ML-DFT (r2SCAN) gives the TaB/GaAs(100) contact an interface energy of 2.0 J/m².

ML-DFT (r2SCAN) predicts that TaIr3 on ZnTe(001) has an interface energy of 1.6 J/m².

ML-DFT (r2SCAN) predicts that the MoB/O-terminated diamond(111) contact has an interface energy of -3.2 J/m².

ML-DFT (r2SCAN) gives the Ti5Si3/CdS(0001) contact an interface energy of -0.4 J/m².

ML-DFT (r2SCAN) predicts that the TiPt8/AlGaN2(0001) contact has an interface energy of 0.8 J/m².

ML-DFT (r2SCAN) predicts that IrSn on AlN(000-1) has an interface energy of 2.1 J/m².

ML-DFT (r2SCAN) predicts that the V3Si/GaN(0001) contact has an interface energy of 1.0 J/m².

ML-DFT (r2SCAN) predicts that the ZrZn2/N-terminated diamond(100) contact has an interface energy of 1.8 J/m².

ML-DFT (r2SCAN) gives the ScNi2Ga/6H-SiC(000-1) contact an interface energy of 1.1 J/m².

ML-DFT (r2SCAN) gives the ScPt3/Si(110) contact, with In segregated at the interface an interface energy of -0.1 J/m².

ML-DFT (r2SCAN) predicts that the HfW2/4H-SiC(0001) contact has an interface energy of 0.6 J/m².

ML-DFT (r2SCAN) gives the Rh2Si/AlGaAs2(110) contact an interface energy of 0.9 J/m².